Neural-network predictions for materials that may not exist (not calculations):

[ML-r2SCAN+rVV10] hafnium barium tantalum oxide glass (Ba/(Hf+Ba+Ta) = 0.36, Ta/(Hf+Ba+Ta) = 0.09) (remark: a learned potential made the glass): modulus of elasticity in tension = 79 GPa
[ML-r2SCAN+rVV10] amorphous La84Ta16 oxide (remark: a learned potential made the glass): modulus of elasticity in tension = 82 GPa
[ML-r2SCAN+rVV10] P-As-Ge glass (24 at.% As and 9 at.% Ge, balance P) (remark: a learned potential made the glass): modulus of elasticity in tension = 33.0 GPa
[ML-r2SCAN+rVV10] amorphous Ga53Zn25Ti22 oxide (remark: a learned potential made the glass): modulus of elasticity in tension = 104 GPa
[ML-r2SCAN+rVV10] tantalum zirconium hafnium lutetium oxide glass (Zr/(Ta+Zr+Hf+Lu) = 0.27, Hf/(Ta+Zr+Hf+Lu) = 0.21, Lu/(Ta+Zr+Hf+Lu) = 0.11) (remark: a learned potential made the glass): modulus of elasticity in tension = 118 GPa
[ML-r2SCAN+rVV10] AlLaBON glass (28.1 at.% Al, 16.9 at.% La, 1.9 at.% B, 18.6 at.% O and 34.5 at.% N) (remark: a learned potential made the glass): modulus of elasticity in tension = 118 GPa
[ML-r2SCAN+rVV10] amorphous Ga11Zr20Te69 (remark: a learned potential made the glass): modulus of elasticity in tension = 26.4 GPa
[ML-r2SCAN+rVV10] amorphous Al50Nb26B13Mg11 oxynitride with 6% N (remark: a learned potential made the glass): modulus of elasticity in tension = 116 GPa